Estimated by a model fitted to DFT

| compound | functional | remark | work of separation [J/m²] |
|---|---|---|---|
| Tm(0001)/Ti<sub>2</sub>AlN(0001) interface | ML-r2SCAN+rVV10 | - | 3.5 |
| TiRu(110)/Ag<sub>2</sub>O<sub>3</sub>(010) interface | ML-r2SCAN+rVV10 | this method failed a lab check: work of separation | 9.1 |
| Cmc21 Zn2PN3(100) on Pnma YFeO3(110) | ML-r2SCAN+rVV10 | - | 1.7 |
| RuAl(111)/Tb(0001) interface | ML-r2SCAN+rVV10 | - | 4.4 |